crystal  theory  interface energy [J/m²]
BP(001)/Ag₃In interface  ML-DFT (r2SCAN)  1.04
YCu2 on AlGaSb2(001)  ML-DFT (r2SCAN)  -0.49
4H-SiC(0001)/Zr₃Si₂ interface  ML-DFT (r2SCAN)  1.83
ZnS(001)/PtGa₂ interface  ML-DFT (r2SCAN)  0.92
4H-SiC(0001)/Tb interface  ML-DFT (r2SCAN)  0.70
GaSb(110)/RhGe interface  ML-DFT (r2SCAN)  0.61
AlGaN₂(0001)/NiSi₂ interface  ML-DFT (r2SCAN)  1.16
InGaAs₂(110)/NiSi interface  ML-DFT (r2SCAN)  1.22
AlN(000-1)/Ti₂Pd₃ interface  ML-DFT (r2SCAN)  1.95
CdSe(10-10)/NbIr₃ interface  ML-DFT (r2SCAN)  1.53
Ga₂AsSb(110)/TaB₂ interface  ML-DFT (r2SCAN)  1.26
HfSi2 on ZnTe(001)  ML-DFT (r2SCAN)  0.40
c-BN(001)/CrSi interface  ML-DFT (r2SCAN)  4.13
ErAu on Ga2AsP(001)  ML-DFT (r2SCAN)  -0.31
AlN(0001)/Ti₂N interface  ML-DFT (r2SCAN)  1.45
ZrOs2 on N-terminated diamond(001)  ML-DFT (r2SCAN)  2.61
Ta2Co on InP(001)  ML-DFT (r2SCAN)  0.18
AlGaAs₂(001)/CaPb₃ interface  ML-DFT (r2SCAN)  0.00
ReB2 on Ga2AsSb(110)  ML-DFT (r2SCAN)  2.49
GaP(100)/HfGe interface  ML-DFT (r2SCAN)  0.51
RhBi2 on Si(001)  ML-DFT (r2SCAN)  0.27
VCoSi on 4H-SiC(0001)  ML-DFT (r2SCAN)  2.65
AlGaN₂(000-1)/NbSi₂ interface  ML-DFT (r2SCAN)  1.66
H-terminated diamond(111)/Hf₃Si₂ interface  ML-DFT (r2SCAN)  1.07
LuB2 on CdSe(0001)  ML-DFT (r2SCAN)  -0.36
InAlP₂(110)/ScSe interface  ML-DFT (r2SCAN)  0.02
BP(110)/YAu interface  ML-DFT (r2SCAN)  0.55
NbS on Si(110)  ML-DFT (r2SCAN)  0.63
Si(110)/ScRh₃ interface, with Ga segregated at the interface  ML-DFT (r2SCAN)  -1.45
Si(111)/Sc₂Sb interface, with Be segregated at the interface  ML-DFT (r2SCAN)  0.25
InP(110)/Pt₂Si interface  ML-DFT (r2SCAN)  0.75
Si(100)/YIn₃ interface  ML-DFT (r2SCAN)  0.72